ML estimates for possibly hypothetical materials:

[ML-HSE06 + spin-orbit coupling] ZnCdTe (Zn content 6.25%)/cadmium telluride heterojunction, coherently strained to (001)-oriented In₀.₂₅Al₀.₇₅Sb (remark: this method failed a lab check): electron barrier from the first layer into the second = -0.01 eV
[ML-r²SCAN] Ti6ZnCu9Ir2Au3 [P63/m]: bulk modulus = 169 GPa
[ML-r2SCAN with HSE06's shift] glassy Al₂O₃–BaO–ZrO₂–SiO₂ (29 mol% Al₂O₃, 24.5 mol% BaO, 24.5 mol% ZrO₂, 21.9 mol% SiO₂) (remark: a learned potential made the glass; this method failed a lab check): predicted Tauc gap = 5.70 eV
[ML-r2SCAN+rVV10] alumina(0001) (R-3c)/germanium monosulfide (001) (Pnma) stack, fit 4 (remark: this method failed a lab check): work of separation = 0.68 J/m²
[ML-r2SCAN+rVV10] titanium carbide (100)/single-layer germanium selenide contact: unrelaxed work of separation = 0.90 J/m²
[ML-r²SCAN] YZnSi [P-6m2]: bulk modulus = 93 GPa
[ML-r²SCAN] BiCa₂VO₆ [P-1], Va_Ca×, Ca-rich: defect formation energy = 8.99 eV
[ML-r2SCAN+rVV10] Sb₃SeBr₄Cl₃ [P3m1]: hole mass = 2.93 m_e
[ML-r2SCAN+U] Ba₂SrWO₆ [I4/m]: shear modulus = 42.2 GPa
[ML-r2SCAN+rVV10] Mg2CdHgSe4 [I-42m]: mean electron mass = 0.155 electron masses
[ML-r²SCAN] Sr₂Ag₇Ge₁₂ [P-6]: predicted band gap = 0.00 eV
[ML-r2SCAN with HSE06 band edges] NbCrN on top of Ga₂AsSb(110) (remark: this method failed a lab check): electron barrier = 0.06 eV
[ML-r²SCAN] Sc₄Pd₂CuAl [P6/mmm]: energy of formation = -0.62 eV per atom
[ML-r2SCAN+D4] H13C15S3N7 [P21/c]: predicted band gap = 2.31 eV
[ML-r²SCAN] ScPd [I-4]: predicted band gap = 0.00 eV
[ML-r²SCAN] Zr₃Al [Pm-3n], Al and Zr on each other's sites, charge: 0: energy to exchange two nearby atoms = 1.03 eV
[ML-r²SCAN] Ga₃AlN₄ [Pm], at 300 K: isotopically pure lattice thermal conductivity = 159 W/(m K)
[ML-r²SCAN] ScBi₃As₄S₁₂ [P2₁2₁2₁]: electronic permittivity by r2SCAN = 8.9
[ML-r²SCAN] Ca₃CrWN₅ [C2/c] (remark: without LO-TO splitting): top optical phonon = 877 cm⁻¹
[ML-r²SCAN] Ra₂MnZn₂As₂O₂ [I4/mmm]: mean linear thermal expansion at 300 K = 16.1 ppm/K
[ML-r²SCAN] RbGeRhO4 [P21/m]: electronic permittivity by r2SCAN = 4.04
[ML-r²SCAN] Co₈MnIn₇F₄₀ [C2]: shear modulus = 33.3 GPa
[ML-r2SCAN with HSE06 band edges] Hf2Si on ZnO(0001) (remark: this method failed a lab check): electron barrier = -0.52 eV
[ML-r²SCAN] EuGd₂ZnO₅ [P2₁/c], (110)-oriented surface: surface energy = 1.05 J/m²
[ML-r2SCAN+rVV10] Cs5SnBiP2 [P21/c]: mean electron mass = 0.48 electron masses
[ML-r2SCAN+rVV10] LaLuTe₃ [Cmcm] (remark: without LO-TO splitting): top optical phonon = 175 cm⁻¹
[ML-r²SCAN] glassy Te₄₀Ge₃₀Se₃₀ (remark: a learned potential made the glass): static dielectric constant = 16.3
[ML-r2SCAN+rVV10] LaCu₂(0001) (P6/mmm)/zinc telluride (100) (F-43m) stack (remark: this method failed a lab check): work of separation = 1.64 J/m²
[ML-HSE06 + spin-orbit coupling] aluminum arsenide/In₀.₅Al₀.₅As₀.₂₅P₀.₇₅ heterojunction, coherently strained to (110)-oriented GaAs (remark: this method failed a lab check): electron barrier from the first layer into the second = 0.01 eV
[ML-r2SCAN+rVV10 with HSE06 band edges] rhodium(110)/single-layer bismuth oxyiodide contact (remark: this method failed a lab check): electron barrier = -0.43 eV
[ML-r²SCAN] Ga₂TaO₅ [P2₁/c], (010)-oriented surface, from the bulk band edges: ionization potential = 6.90 eV
[ML-r2SCAN+rVV10, without spin-orbit coupling, averaged at 300 K, over all directions] MgSc₂Zn₄Ge₂O₁₂ [Cc]: mean hole mass = 3.7 mₑ